Neural-network predictions for known or invented materials (not first-principles results).

Q: What does ML-DFT (r2SCAN) give for melt-quenched amorphous N₄₈Si₅₂ (2.301 g/cm3) (remark: a learned potential made the glass)?
A: The static dielectric constant is 9.